- PbZr0.25Ti0.75O3/LaScO3 on KTaO3(001): an ML model of a dielectric-dependent hybrid + spin-orbit coupling (remark: this method failed a lab check) conduction band offset (second layer relative to the first layer) 2.82 eV
- β-Al0.75In0.25GaO3/β-Al0.5Ga1.5O3 on β-Ga2O3(010): an ML model of a dielectric-dependent hybrid + spin-orbit coupling (remark: this method failed a lab check) conduction band offset (second layer relative to the first layer) -0.04 eV
- La₀.₅Y₀.₅Al₀.₂₅Sc₀.₇₅O₃/SrZrO₃ heterojunction, strained to KTa₀.₇₅Nb₀.₂₅O₃ (001): an ML model of a dielectric-dependent hybrid + spin-orbit coupling (remark: this method failed a lab check) conduction band offset (second layer relative to the first layer) -0.99 eV
- CaZrO₃/SrHf₀.₅Sn₀.₅O₃ heterojunction, strained to CaZrO₃ (001): an ML model of a dielectric-dependent hybrid + spin-orbit coupling (remark: this method failed a lab check) conduction band offset (second layer relative to the first layer) 0.53 eV
- KNbO₃/Ba₀.₅Sr₀.₅TiO₃ heterojunction, strained to PbTiO₃ (001): an ML model of a dielectric-dependent hybrid + spin-orbit coupling (remark: this method failed a lab check) conduction band offset (second layer relative to the first layer) 0.59 eV
- β-Al₀.₇₅In₀.₂₅GaO₃/β-(Al₀.₇₅Ga₀.₂₅)₂O₃ heterojunction, strained to β-Al₀.₇₅Ga₁.₂₅O₃ (010): an ML model of a dielectric-dependent hybrid + spin-orbit coupling (remark: this method failed a lab check) conduction band offset (second layer relative to the first layer) 1.05 eV
- SrSnO₃/CaSnO₃ heterojunction, strained to SrTiO₃ (001): an ML model of a dielectric-dependent hybrid + spin-orbit coupling (remark: this method failed a lab check) conduction band offset (second layer relative to the first layer) 0.39 eV
- β-Al₁.₂₅In₀.₂₅Ga₀.₅O₃/β-(Al₀.₃₇₅Ga₀.₆₂₅)₂O₃ heterojunction, strained to β-Al₀.₂₅In₀.₂₅Ga₁.₅O₃ (−201): an ML model of a dielectric-dependent hybrid + spin-orbit coupling (remark: this method failed a lab check) conduction band offset (second layer relative to the first layer) -0.23 eV